Machine-learning estimates, not calculations

[ML-predicted HSE06] 4H-SiC, complex of P on the Si sublattice and Bi substituting for C at nearest-neighbour separation (remark: shallow levels aren't counted): transition level above valence band (+2/0) = 1.89 eV
[surrogate HSE06] sinoite (Si2N2O), F_O-O_N pair: binding energy (Fermi level at mid-gap) = 0.56 eV
[estimated r2SCAN] bulk hexagonal BN, interstitially diffusing Cr, q = +2: hopping barrier for long-range diffusion = 0.45 eV
[estimated HSE06] silicon, Al on Si's site next to Pd on Si's site (remark: shallow levels aren't counted): ε(0/-1) referenced to the valence band edge = 0.69 eV
[ML-estimated HSE06] β-Si3N4, magnesium at a silicon site paired with substitutional sulfur on the nitrogen sublattice: fixed-charge binding energy for Mg_Si(0) + S_N(+1) → Mg_Si–S_N(+1) = 1.55 eV
[ML-HSE06] wurtzite AlN in P63mc, nearest-neighbour pair of C substituting for N and substitutional Zn on the Al site: binding energy (positive if they attract) (Fermi level at the valence band's top) = 3.35 eV
[ML-estimated HSE06] rhombohedral LaAlO3, Mg_Al-Na_Al pair (remark: shallow levels aren't counted): transition level above valence band (0/-1) = 0.6 eV
[ML-HSE06] α-quartz SiO2 in P3221, nearest-neighbor pair of a Mg atom occupying a Si site and As substituting for O (remark: shallow levels aren't counted): thermodynamic -1/-2 level above the valence band = 5.6 eV
[ML-estimated HSE06] bixbyite Y2O3, first-neighbour pair formed by P at a site normally held by Y and F substituting for O (remark: shallow levels aren't counted): transition level above valence band (+1/-1) = 4.4 eV
[surrogate HSE06] monoclinic ZrO2, Ba on the Zr site next to N on the O site: binding energy (positive if they attract) (between neutral defects) = 2.57 eV
[ML-predicted HSE06] rock-salt MgO, As_Mg-Cl_O pair: stabilization energy of the pair in As_Mg(-1) + Cl_O(+1) + e⁻ → As_Mg–Cl_O(-1) = 1.66 eV
[ML-estimated HSE06] A-type La2O3, Re_La substitution paired with a Na interstitial: energy gain upon Re_La(+3) + Na_i(+1) → Re_La–Na_i(+4) = 0.05 eV
[ML-estimated HSE06] α-Al2O3, Ge on Al's site next to Ta on Al's site (remark: shallow levels aren't counted): ε(0/-1) above the valence band maximum = 6.29 eV
[estimated HSE06] 2H-WS2, Ni_i interstitial beside a Sn_W substitution (remark: shallow levels aren't counted): ε(0/-1) measured down from the conduction band edge = 1.3 eV
[ML-r2SCAN] InP in F-43m, interstitial I atoms [-1], zinc-blende: migration barrier = 0.91 eV
[estimated HSE06] zinc-blende GaAs, Na on Ga's site next to W on Ga's site (remark: shallow levels aren't counted): location of ε(0/-1) above the valence band edge = 0.92 eV
[surrogate HSE06] HfSiO4 in I41/amd, 1NN complex of the Ti_Hf substitutional defect with Sc occupying one Hf site: binding energy (attraction positive) for Sc_Hf(-1) + Ti_Hf(0) → Sc_Hf–Ti_Hf(-1) = 0.04 eV
[surrogate HSE06] HfO2 in Pca21, complex of scandium on the hafnium site and interstitial sodium: binding energy (positive if they attract) (Sc_Hf(-1) + Na_i(+1) → Sc_Hf–Na_i(0)) = 0.45 eV
[estimated HSE06] crystalline InGaZnO4, with Ga and Zn ordered in rows, first-neighbour pair formed by the B-on-In substitution and Zn substituting for Ga: binding energy (positive if they attract) (Fermi level at the conduction band's bottom) = 0.17 eV
[ML-predicted r2SCAN] ZnS in F-43m, tin migration by the vacancy mechanism, zinc-blende, on Zn's site, paired with a vacancy of Zn, charge 0: long-range migration barrier = 1.79 eV
[ML-HSE06] β-Ga2O3, first-neighbour pair formed by Na substituting for Ga and Sn at a site normally held by Ga: binding energy of the complex formed via Na_Ga(-2) + Sn_Ga(+1) → Na_Ga–Sn_Ga(-1) = 0.87 eV
[ML-HSE06] α-quartz GeO2 in P3121, Cr at an interstitial site in the first coordination shell of one O atom in place of a host Ge atom (remark: shallow levels aren't counted): depth of the +2/+1 level below the CBM = 3.59 eV
[estimated HSE06] YF3, I interstitial carrying total charge -1, orthorhombic: migration barrier = 0.79 eV
[ML-estimated HSE06] 2H-WSe2 in P63/mmc, nearest-neighbor pair of Si at a W site and Ge replacing a W atom: binding energy (positive if they attract) (between neutral defects) = 0.05 eV
[ML-HSE06] wurtzite BeO, C on Be's site next to Mo on Be's site: binding energy of the -5 complex = 1.63 eV
[ML-estimated r2SCAN] Hf0.5Zr0.5O2 in hafnia's polar orthorhombic form, with Hf and Zr in alternate (001) planes, interstitial Se atoms in charge state 0: long-range migration barrier = 0.95 eV
[estimated HSE06 hybrid DFT] zinc-blende SiGe in F-43m, B on Si's site next to vanadium (V, which isn't a vacancy) on Ge's site, an ordered alloy: complex binding energy (Fermi energy at the valence band edge, positive means attraction) = 0.39 eV
[surrogate HSE06] rutile TiO2 in P42/mnm, complex of germanium on the titanium site and interstitial nickel: charge-conserving binding energy for Ge_Ti(0) + Ni_i(0) → Ge_Ti–Ni_i(0) = 0.14 eV
[surrogate r2SCAN] ZnO, -2 state of C on interstitial sites, wurtzite: rate-limiting migration barrier = 1.4 eV
[ML-HSE06] bixbyite In2O3 in Ia-3, C atom at an interstitial site beside a Sb atom occupying an In site: pair binding energy at total charge +6 = -2.81 eV
[ML-HSE06] diamond-cubic Ge in Fd-3m, complex of a Zn_Ge substitution and a Be_i interstitial: binding energy (positive if they attract) (between neutral defects) = 2.35 eV
[surrogate HSE06] CuAu-I ordered InGaAs2, Ge on Ga's site next to interstitial Cl, an ordered alloy: binding energy (positive if they attract) (Ge_Ga(+1) + Cl_i(+1) → Ge_Ga–Cl_i(+2)) = -0.19 eV